Within ML-r²SCAN+rVV10 and r²SCAN, monoclinic barium magnesium antimonide Ba2Mg2Sb3 (C2/m) is found to have a hole effective mass including the polaron correction of 0.59 m0.